The following values are all machine-learning estimates of the named functional's results, rather than calculations or measurements. Some random noise has been added.

For V_Ge-Ni_i in α-germanium, the complex binding energy (neutral pair from neutral constituents, energy cost of separating the pair) at the ML-predicted HSE06 level of theory is 2.84 eV.
Density functional theory with ML-predicted HSE06 puts the binding energy (positive if they attract) (between neutral defects) for an interstitial Zn atom complexed with Fe on a lattice site in germanium at 2.0 eV.
The ML-predicted HSE06 stepwise interstitial binding energy for the iron interstitial added to a monovacancy with three C substituted in its first shell in diamond-cubic germanium (remark: all defects neutral) is 3.62 eV.
Property: total association energy (energy released when the vacancy and all dopants come together, all species neutral); system: a vacancy with two C and one Ge on neighbouring lattice sites in diamond cubic Si (Fd-3m, No. 227); ML-predicted HSE06 value: 1.45 eV.
What does ML-predicted HSE06 give for the complex binding energy (neutral defects, isolated defects minus complex) of the complex formed by Ta in an interstitial position and a single vacancy (Ta_i–V_Si) in Si-I? about 2.8 eV.
For the total complex binding energy (summed formation energies of the neutral constituents minus that of the neutral cluster) for a cluster of two Ga and one As substituted next to a vacancy in diamond cubic silicon, the ML-predicted HSE06 value is 4.4 eV.
